{"formula": "Cu(Rh) alloy at 850 K", "xc": "ML-r²SCAN", "intergranular segregation free energy [eV]": -0.13}
{"formula": "Ru(Sn) alloy at 850 K", "xc": "ML-r²SCAN", "intergranular segregation free energy [eV]": -0.68}
{"formula": "Bi in W at 550 K", "xc": "ML-r²SCAN", "intergranular segregation free energy [eV]": -2.33}
{"formula": "Co(Zn) alloy at 400 K", "xc": "ML-r²SCAN", "intergranular segregation free energy [eV]": -0.16}
{"formula": "Re in Al at 800 K", "xc": "ML-r²SCAN", "intergranular segregation free energy [eV]": -0.29}
{"formula": "K in Au at 550 K", "xc": "ML-r²SCAN", "intergranular segregation free energy [eV]": -0.98}
{"formula": "Mn solute in hcp Co at 600 K", "xc": "ML-r²SCAN", "intergranular segregation free energy [eV]": -0.22}
{"formula": "W(S) alloy at 600 K", "xc": "ML-r²SCAN", "intergranular segregation free energy [eV]": -2.93}
{"formula": "iodine in iridium at 900 K", "xc": "ML-r²SCAN", "intergranular segregation free energy [eV]": -1.75}
{"formula": "Ni(Si) alloy at 550 K", "xc": "ML-r²SCAN", "intergranular segregation free energy [eV]": -0.41}
{"formula": "Cu(H) alloy at 750 K", "xc": "ML-r²SCAN", "intergranular segregation free energy [eV]": -0.20}
{"formula": "Ti(P) alloy at 400 K", "xc": "ML-r²SCAN", "intergranular segregation free energy [eV]": -0.69}